compound; space group; case; functional; remark; result
crystalline V3TiN4/a-SiO2 gate stack; -; -; ML-r2SCAN meta-GGA; a learned potential made the glass; unrelaxed work of separation 0.62 J/m²
Y2B2P2Pb3O14; C2/c; S-for-P substitution (SP); ML-r2SCAN with HSE06 band edges; further charges may be stable; transition level above valence band (+1/0) 3.23 eV
MgAg2GeTe4; I-4; neutral Te-site vacancy (VTe), Te-rich; ML-r2SCAN meta-GGA; -; formation energy 1.82 eV
non-crystalline B–C (24 at.% B and 76 at.% C, ρ = 2.471 g/cm³); -; -; ML-r2SCAN+rVV10; a learned potential made the glass; Young's modulus 340 GPa
amorphous Al60Si40 oxide; -; -; ML-r2SCAN with HSE06's shift; "a learned potential made the glass; this method failed a lab check"; estimated Tauc gap 6.11 eV
WPa2Se6; I4/mmm; -; ML-r2SCAN meta-GGA; -; formation energy -1.14 eV per atom
amorphous SiO2/HfO2 stack with an oxide layer whose cations are 75% germanium and 25% barium; -; -; ML-r2SCAN meta-GGA; "a learned potential made the glass; this method failed a lab check; the HfO2 is largely crystalline"; threshold shift -0.517 V
Pt3ZrLa2Ge4; P-4m2; -; ML-r2SCAN meta-GGA; -; plasma frequency 3.15 eV
non-crystalline AlHfBOx (Al:Hf:B = 65:21:14); -; -; ML-r2SCAN meta-GGA; a learned potential made the glass; static dielectric constant 10.0
Ga-1212 (GaCu2PrSr2O7); -; -; ML-r2SCAN meta-GGA; -; mean lattice thermal conductivity with one isotope of each element at 300 K by the Boltzmann equation in r2SCAN 2.94 W/(m K)
SnMgK2O4(100) surface; I-4; -; ML-r2SCAN meta-GGA; -; ionization potential 5.14 eV
Y2HfMg6; Fd-3m; -; ML-r2SCAN meta-GGA; -; estimated band gap 0.00 eV
Ag(111) on top of Fe(100); -; -; ML-r2SCAN+rVV10; this method failed a lab check; work of separation 2.43 J/m²
Al2Pt2In(01-11) surface; P-3m1; -; an ML model of the study of adsorption in HSE06 (starting from r2SCAN's structures); -; adsorption energy of H by HSE06 -0.13 eV
Ti3Au/O-terminated diamond(100) metal-semiconductor junction; -; -; ML-r2SCAN with HSE06 band edges; this method failed a lab check; electron barrier 2.93 eV
F-43m ZnS(100) on P21/c Ba2Bi2O5(100); -; -; ML-r2SCAN+rVV10; this method failed a lab check; work of separation 0.92 J/m²
Ir4SnIn24La9; Pnma; neutral Sn-site vacancy (VSn), Sn-rich; ML-r2SCAN meta-GGA; -; formation energy 1.78 eV
Ta3ZrMg12; P3; -; ML-r2SCAN meta-GGA; -; mean linear thermal expansion at 300 K 14.3 ppm/K
SnZnCu2Te2Se2; C2; -; ML-r2SCANh; -; estimated band gap 0.57 eV
MnRuGeO6; P42nm; (100) surface, from the bulk band edges; ML-r2SCAN+U; -; ionization potential 7.10 eV
Rb3Hf2GaF16; P-1; -; ML-r2SCAN+U; without LO-TO splitting; highest zone-center phonon frequency 670 cm⁻¹
LiIr7; Fm-3m; neutral Ir vacancy, Ir-rich; ML-DFT-LDA; -; formation energy 1.77 eV
ScMgLaSrLi2N4; P2_1; -; ML-r2SCAN meta-GGA; -; hole mass 1.65 m_e
CaGe4O9; C2; Ge self-interstitial (Ge_i), in the growth that favours it most; ML-r2SCAN with HSE06 band edges; further charges may be stable; formation energy with Fermi level in mid gap 0.08 eV